Surrogate-model predictions

Fm-3m Pt(110) on Pm-3m CsPbCl3(100) was studied in ML-r2SCAN+rVV10 (remark: this method failed a lab check: work of separation), where its work of separation W_sep equals 1.2 J/m².
CuAl₂(110) [I4/mcm] on top of MoP(0001) [P6̄m2] was studied in ML-r2SCAN+rVV10, where its work of separation W_sep equals 4.24 J/m².
Within ML-r2SCAN+rVV10, Ir(110) [Fm3̄m] on top of LaPb₃(110) [Pm3̄m] is found to have a work of separation W_sep of 3.35 J/m².
Within ML-r2SCAN+rVV10, YAg(100) [Pm3̄m] on top of TiSi₂(021) [Cmcm] is found to have a work of separation W_sep of 3.12 J/m².
Hf₂Si(101) [I4/mcm] on top of WP₂(010) [Cmc2₁] was studied in ML-r2SCAN+rVV10, where its work of separation W_sep equals 3.45 J/m².
Within ML-r2SCAN+rVV10, the Sn-terminated CaSnO₃(010) (orthorhombic perovskite type)–Hf(0001) interface (remark: this method failed a lab check: a work of adhesion's change between two substrates) is found to have a work of separation W_sep of 4.96 J/m².
Within ML-r2SCAN+rVV10, NbC(100) [Fm3̄m] on top of CsPbF₃(110) [Pm3̄m] (remark: this method failed a lab check: work of separation) is found to have a work of separation W_sep of 0.75 J/m².
Within ML-r2SCAN+rVV10, Ba₂Nb₅O₉(001) [P4/mmm] on top of AgInSe₂(101) [I4̄2d] (remark: this method failed a lab check: work of separation) is found to have a work of separation W_sep of 1.09 J/m².